Surrogate-model predictions

zinc-blende Si$_{0.5}$Ge$_{0.5}$, F interstitial neighboring a K interstitial (F$_{i}$–K$_{i}$), ordered alloy
functional: estimated HSE06
complex binding energy for p-type limit, E$_F$ = E$_v$ (energy released on pairing): 0 eV

c-In$_2$O$_3$, Ca substitutional on In neighboring a W substitutional on In (Ca$_{In}$–W$_{In}$)
functional: ML-predicted HSE06
complex binding energy for Ca$_{In}$[−1] + W$_{In}$[+3] -> (Ca$_{In}$-W$_{In}$)[+2] (energy released on pairing): 1.35 eV

β-Si3N4 [P63/m], Be on Si's site next to interstitial vanadium (V, which isn't a vacancy)
functional: surrogate HSE06
complex binding energy for Be$_{Si}$[−2] + vanadium$_{i}$[0] -> (Be$_{Si}$-vanadium$_{i}$)[−2] (energy released on pairing): 0.6 eV

rhombohedral LaAlO$_3$ [R-3c], Cu substitutional on Al neighboring a Li interstitial (Cu$_{Al}$–Li$_{i}$)
functional: ML-predicted HSE06
complex binding energy for E$_F$ = E$_v$ + E$_g$/2 (energy released on pairing): 0.55 eV